Al3Si/a-Al2O3 | ML-r2SCAN (remark: a learned potential made the glass; this method failed a lab check) | effective work function of the metal on the dielectric 3.65 eV
bilayer PdBr2 | ML-r2SCAN+rVV10 (remark: this method failed a lab check) | W_sep 0.262 J/m²
a-SiO2/a-HfO2 heterostructure with a ternary oxide interlayer of 75 cation% Ce and 25 cation% Hg | ML-r2SCAN (remark: a learned potential made the glass; this method failed a lab check; the HfO2 is largely crystalline) | Vth change -0.558 V
orthorhombic La2Rh3 (Cmce, No. 64) | ML-r2SCAN | estimated band-gap energy 0.00 eV
SrBi2Ta2O9 (100) (Cmc2_1) on a GaAs (110) (F-43m) substrate, lattice match 2 | ML-r2SCAN+rVV10 with HSE06 band edges | valence band discontinuity ΔEv (positive if higher in SrBi2Ta2O9) -2.99 eV
interface of KTaxNb1−xO3 (x = 0.75) with YInO3 on CaSnO3(001) | an ML model of a dielectric-dependent hybrid + SOC (remark: this method failed a lab check) | conduction band discontinuity ΔEc (positive if higher in YInO3) 1.60 eV
P6H14I3Sb2NaO8 (P-1) | ML-r2SCAN+rVV10 | modulus of rigidity 5.5 GPa
amorphous SiO2/HfO2 with an oxide layer of 75% Dy and 25% Rb | ML-r2SCAN (remark: a learned potential made the glass; this method failed a lab check; the HfO2 is largely crystalline) | Vth change -0.798 V